Predictions of a model fitted to DFT for materials that may not exist (not simulated directly)

Within ML-DFT-r2SCAN, Al2SnO4 (Cm) is found to have a mean κ_lat at 300 K with no phonon–isotope scattering (r2SCAN phonon BTE) of 5 W m-1 K-1. Within ML-r2SCAN+rVV10, Sr2Bi2S5 (No. 164) is found to have a mean κ_lat at 300 K with no phonon–isotope scattering (r2SCAN phonon BTE) of 2.6 W m-1 K-1. Within ML-DFT-r2SCAN, tarbuttite (zinc hydroxide phosphate) (at T = 300 K) is found to have a κ_lat without phonon-isotope scattering of 3.2 W m-1 K-1. SrWO4 (strontium tungsten oxide) (No. 63) (at T = 300 K) was studied in ML-DFT-r2SCAN, where its κ_lat without phonon-isotope scattering equals 5 W m-1 K-1. Within ML-r2SCAN+rVV10, GeBr4 (tetrabromogermane) (No. 215) (temperature: 300) is found to have a mean κ_lat at 300 K with no phonon–isotope scattering (r2SCAN phonon BTE) of 0.3 W m-1 K-1. Within ML-DFT-r2SCAN, CdBeS2 (No. 122) (at T = 300 K) is found to have a κ_lat without phonon-isotope scattering of 9 W m-1 K-1. Within ML-r2SCAN+rVV10, Ca6As3N (No. 148) (at T = 300 K) is found to have a κ_lat without phonon-isotope scattering of 2.9 W m-1 K-1. Sr3H12S5O24 (No. 156) was studied in ML-DFT-r2SCAN, where its mean κ_lat at 300 K with no phonon–isotope scattering (r2SCAN phonon BTE) equals 1.0 W m-1 K-1. Within ML-DFT-r2SCAN, MnCr2O4 (manganese(II) chromite) (No. 12) (at T = 300 K) is found to have a κ_lat without phonon-isotope scattering of 22 W m-1 K-1. Tl3NbO4 (No. 173) (temperature: 300) was studied in ML-DFT-r2SCAN, where its mean κ_lat at 300 K with no phonon–isotope scattering (r2SCAN phonon BTE) equals 0.6 W m-1 K-1. Within ML-DFT-r2SCAN, Cu2Si3O8 (No. 12) (at T = 300 K) is found to have a κ_lat without phonon-isotope scattering of 10 W m-1 K-1. AgZn2InTe4 (No. 121) (at T = 300 K) was studied in ML-r2SCAN+rVV10, where its κ_lat without phonon-isotope scattering equals 4 W m-1 K-1.